Surrogate-model predictions

CuAu (101)/KBr (110); surrogate r2SCAN+rVV10 (remark: this method failed a lab check: a work of adhesion's change between two substrates); reversible work per unit area to separate the interface into two free surfaces: 0.5 J/m^2
film of Zr₂InN (0001) (P6₃/mmc) on Ta₂B (211) (I4/mcm); surrogate r2SCAN+rVV10; work per unit area to separate the interface into two free surfaces: 4.6 J/m^2
film of HfIr₃ (100) (Pm-3m) on AlInP₂ (112) (P-4m2) [zincblende (110)]; surrogate r2SCAN+rVV10 (remark: this method failed a lab check: work of separation); work per unit area to separate the interface into two free surfaces: 4 J/m^2
Sr (111)/Li₂CO₃ (001); surrogate r2SCAN+rVV10 (remark: this method failed a lab check: a work of adhesion's change between two substrates); reversible work per unit area to separate the interface into two free surfaces: 0.5 J/m^2
Pa-3 MgSe2(100) on P-3m1 SrMg2Sb2(10-11); surrogate r2SCAN+rVV10; work per unit area to separate the interface into two free surfaces: 0.6 J/m^2
film of SrHCl (001) (P4/nmm) on KTbS₂ (0001) (R-3m); surrogate r2SCAN+rVV10; work per unit area to separate the interface into two free surfaces: 0.1 J/m^2
film of La (100) (Fm-3m) on BiVO₄ (11-1) (C2/c); surrogate r2SCAN+rVV10 (remark: this method failed a lab check: work of separation); work per unit area to separate the interface into two free surfaces: 2.8 J/m^2
Ce (111)/NaCl (110); surrogate r2SCAN+rVV10 (remark: this method failed a lab check: a work of adhesion's change between two substrates); reversible work per unit area to separate the interface into two free surfaces: 0.8 J/m^2
film of BaAl₂O₄ (0001) (P6₃22) on Cs₂HgO₂ (001) (I4/mmm); surrogate r2SCAN+rVV10; work per unit area to separate the interface into two free surfaces: 1.1 J/m^2
Ga (010)/ZnO (10−10); surrogate r2SCAN+rVV10 (remark: this method failed a lab check: a work of adhesion's change between two substrates); reversible work per unit area to separate the interface into two free surfaces: 1.5 J/m^2
film of AgAuF₄ (110) (I4/mcm) on CdSiAs₂ (110) (I-42d); surrogate r2SCAN+rVV10; work per unit area to separate the interface into two free surfaces: 1 J/m^2
W(110) on SiC(11−20) (4H structure); surrogate r2SCAN+rVV10 (remark: this method failed its lab check); reversible work per unit area to separate the interface into two free surfaces: 4.3 J/m^2
film of Ag (110) (Fm-3m) on Cs (100) (Im-3m); surrogate r2SCAN+rVV10; work per unit area to separate the interface into two free surfaces: 0.9 J/m^2
film of Hf₂Te (100) (C2/m) on AgAlSe₂ (101) (I-42d); surrogate r2SCAN+rVV10 (remark: this method failed a lab check: work of separation); work per unit area to separate the interface into two free surfaces: 1.2 J/m^2
film of NbSi₂ (10-10) (P6₂22) on HfN (100) (Fm-3m); surrogate r2SCAN+rVV10; work per unit area to separate the interface into two free surfaces: 2.7 J/m^2
film of ZrMo₂ (111) (Fd-3m) on Ca (100) (Fm-3m); surrogate r2SCAN+rVV10; work per unit area to separate the interface into two free surfaces: 2.3 J/m^2